Estimates, from a fitted model

# ML-estimated transverse sound velocity [km/s]; ML-estimated room-temperature thermal conductivity [W m⁻¹ K⁻¹]; ML-estimated formation enthalpy [eV/atom]
rhombohedral GeVO₃ [R3̄] | 3.5, 7.4, -2.2
Pd0.6Ni0.4 | 2.4, 91, -0.04
Mn3.3Sn0.7 | 2.6, 5.7, -0.04
ScCuSeO | 2.5, 2.30, -2.1
MnAg2Te2 | 1.4, 0.50, -0.27
Sb₀.₀₈Si₀.₁₇₄Ge₀.₆₉₆TeMn₀.₀₅ | 1.8, 1.09, -0.19